β-AlGaO3–β-AlInxGa1−xO3 (x = 0.25) heterointerface, (−201) orientation, at the in-plane lattice constant of β-Ga2O3 by an ML model of a dielectric-dependent hybrid + SOC (remark: this method failed a lab check) => barrier height for electrons going from β-AlGaO3 to β-AlIn0.25Ga0.75O3 -0.18 eV
Sc2AlGa3Si2 in P4/mmm by ML-r2SCAN meta-GGA => modulus of rigidity 40.1 GPa
LiAsO3 in C2/c, (201) surface, from the bulk band edges by ML-HSE06 hybrid DFT => valence band maximum below the vacuum level 9.36 eV
Fe9Sn in P-1, (01-1) surface by ML-r2SCAN meta-GGA => work function φ 4.38 eV
TiLaZn2O6 in Pc, #7 by ML-r2SCAN meta-GGA => heat of formation -2.55 eV atom⁻¹
TiCa4O5 in R-3m, #166 by ML-r2SCAN+U => estimated energy band gap 1.18 eV
B2 TmTl(110) contact on cubic KHgF3(100) by ML-r2SCAN+rVV10 with HSE06 band edges (remark: this method failed a lab check; 4f levels left out) => Schottky barrier Φ_n -0.20 eV
Li2U4W4O25 in C2/c, Li on U's site, in the growth that favours it most by ML-r2SCAN with HSE06 band edges (remark: further charges may be stable) => defect formation enthalpy with the Fermi energy at midgap 5.10 eV
Tl4H4BrKN2O3 (111) in P2_1/c, #14, from the bulk band edges by ML-HSE06 hybrid DFT => valence band maximum below the vacuum level 5.17 eV
Bi in R-3m, dilute Ag solute by ML-r2SCAN+rVV10 => ΔH_sol (elemental solute reference) 1.09 eV
Ge–InP heterointerface, (001) orientation, at the in-plane lattice constant of GaP by ML-HSE06 + SOC (remark: this method failed a lab check) => barrier height for electrons going from Ge to InP -0.21 eV
GaCuBO4 (011) in I2_12_12_1, #24 by ML-r2SCAN meta-GGA => surface energy σ 1.14 J/m2